Machine-learning estimates, not calculations

- monoclinic HfO2 (P21/c), Y on the Hf sublattice paired with Hf at an interstitial site at nearest-neighbour distance: estimated HSE06 (remark: shallow levels aren't counted) +2/+1 level relative to the VBM 4.03 eV
- silicon, vacancy on the Si sublattice adjacent to one K atom in an interstitial position: ML-HSE06 (remark: shallow levels aren't counted) +1/0 charge-state transition energy above the VBM 0.24 eV
- 4H-SiC, one Sb atom in place of a host C atom next to the H interstitial: ML-predicted HSE06 Fermi-level-dependent binding energy at the conduction band's bottom 0.88 eV